Surrogate-model predictions (not simulated directly).

When Nb on Sc's site in ScNbO4 (I41/a) (in the growth that favours it most) is calculated with ML-r²SCAN with HSE06 band edges (remark: further charges may be stable), the formation energy with Fermi level in mid gap is -1.49 eV.